Approximate values from a learned model

formula & space group & functional & universal anisotropy index A^U \\
\hline
ZrTi2GaSi11 & C222 & ML-r2SCAN & 0.12 \\
Sc$_4$InGeC$_2$ & P$\bar{6}$m2 & ML-r2SCAN & 0.07 \\
CaMnAs2 & Pmc21 & ML-r2SCAN & 0.7 \\
Cr-Ni compound CrNi$_4$ & Immm & ML-r2SCAN & 0.9 \\
Fe-Ru-Al compound Fe$_2$Ru$_3$Al & Cmmm & ML-r2SCAN & 0.4 \\
MnWPt6 & P4/mmm & ML-r2SCAN & 0.3 \\
Pd12CuAg3 & P4/mmm & ML-r2SCAN & 1.3 \\
ruthenium cobalt platinum antimonide (RuCo$_4$PtSb) & P4/mmm & ML-r2SCAN & 1.0 \\
SrRh4Ge6 & I-42m & ML-r2SCAN & 0.6 \\
Zn3Cu21SbN12 & I4/mcm & ML-r2SCAN & 0.8 \\
AgAs$_2$SbSe$_4$ & I$\bar{4}$2m & ML-r2SCAN & 4 \\
rhodium titanium selenide (RhTi$_2$Se$_4$) & C2/m & ML-r2SCAN & 0.26 \\